formula & theory & remark & work of separation [J/m²] \\
\hline
Ga(001) covered by CuAl$_{2}$(101) & ML-r2SCAN+rVV10 & this method failed a lab check & 1.8 \\
P-3m1 MgCl2(0001) on Pm-3m BaSnO3(110) & ML-r2SCAN+rVV10 & this method failed a lab check & 0.2 \\
R3m RbIO3(11-20) on P-4m2 Si3Ge(210) [diamond structure (310)] & ML-r2SCAN+rVV10 & this method failed a lab check & 1.5 \\
InP(110) covered by PdAs$_{2}$(100) & ML-r2SCAN+rVV10 & this method failed a lab check & 1.0 \\
Sr$_{2}$Sn(101) covered by hexagonal Co(0001) & ML-r2SCAN+rVV10 & this method failed a lab check & 2.0 \\
Mg$_{2}$SiO$_{4}$(100) covered by MgB$_{2}$(10$\bar{1}$0) & ML-r2SCAN+rVV10 & this method failed a lab check & 1.6 \\
Fm-3m SrO(100) on Pnma TiSi(210), fit 3 & ML-r2SCAN+rVV10 & this method failed a lab check & 1.1 \\
Pm-3m TbZn(100) on I41/amd Mo2N(001) & ML-r2SCAN+rVV10 & this method failed a lab check & 3.3 \\
ZrTe$_{2}$(0001) covered by Co$_{2}$MnSi(110) & ML-r2SCAN+rVV10 & this method failed a lab check & 1.1 \\
Sr$_{3}$SiO(100) covered by CaWO$_{4}$(112) & ML-r2SCAN+rVV10 & this method failed a lab check & 0.9 \\
TbZn(110) covered by CuCl(110), fit 3 & ML-r2SCAN+rVV10 & this method failed a lab check & 2.0 \\
NbO(110) covered by tetragonal GeO$_{2}$(110) & ML-r2SCAN+rVV10 & this method failed a lab check & 2.1 \\
Ge(100) covered by LiTl(111) & ML-r2SCAN+rVV10 & this method failed a lab check & 1.5 \\
Pm-3m CsPbF3(100) on Fm-3m LiCl(100), fit 2 & ML-r2SCAN+rVV10 & this method failed a lab check & 0.5 \\
YNbO$_{4}$(010) covered by Al(100) & ML-r2SCAN+rVV10 & this method failed a lab check & 0.7 \\
Ba$_{2}$BiSbO$_{6}$(0001) covered by SiC(110) (F$\bar{4}$3m) & ML-r2SCAN+rVV10 & this method failed a lab check & 1.2 \\
rhombohedral MoS$_{2}$(0001) covered by Nb$_{5}$B$_{6}$(010) & ML-r2SCAN+rVV10 & this method failed a lab check & 2.1 \\
MgV$_{2}$O$_{6}$(10$\bar{1}$) covered by KBr(100), fit 4 & ML-r2SCAN+rVV10 & this method failed a lab check & 0.3 \\
P2/c GdTaO4(010) on Fm-3m VH2(110), fit 3 & ML-r2SCAN+rVV10 & this method failed a lab check & 1.3 \\
Sr$_{3}$SiO(010) covered by Hf$_{5}$Ge$_{3}$(0001), fit 2 & ML-r2SCAN+rVV10 & this method failed a lab check & 1.9 \\
AlGaAs$_{2}$(112) [zincblende (110)] covered by LaRh$_{2}$(110) & ML-r2SCAN+rVV10 & this method failed a lab check & 2.4 \\
Im-3m Nb(100) on P21/m Zn3Mo2O9(10-2) & ML-r2SCAN+rVV10 & this method failed a lab check & 2.8 \\
F-43m ZnTe(110) on Fm-3m NiSi2(111), fit 2 & ML-r2SCAN+rVV10 & this method failed a lab check & 0.8 \\
NbP(103) covered by MnPt(110) & ML-r2SCAN+rVV10 & this method failed a lab check & 3.0 \\
Ba$_{2}$TiO$_{4}$(10$\bar{1}$) covered by AlN(10$\bar{1}$0) & ML-r2SCAN+rVV10 & this method failed a lab check & 1.9 \\
CdTe(111)B covered by In(101), fit 2 & ML-r2SCAN+rVV10 & this method failed a lab check & 0.7 \\
GaF$_{3}$(10$\bar{1}$4) covered by ScGe$_{2}$(010) & ML-r2SCAN+rVV10 & this method failed a lab check & 2.0 \\
MgMoO$_{4}$(010) (P2/c) covered by Sr(0001) & ML-r2SCAN+rVV10 & this method failed a lab check & 1.8 \\
F-43m NiMnSb(110) on Fddd Ag2SO4(011) & ML-r2SCAN+rVV10 & this method failed a lab check & 1.4 \\
Fdd2 Sr3As4(110) on I-42d LiInTe2(110) & ML-r2SCAN+rVV10 & this method failed a lab check & 0.7 \\
Fddd TiSi2(010) on P42/mnm MoO2(100) & ML-r2SCAN+rVV10 & this method failed a lab check & 2.2 \\
Pm-3m SrTiO3(110) on Fd-3m MgSc2S4(110) & ML-r2SCAN+rVV10 & this method failed a lab check & 1.1 \\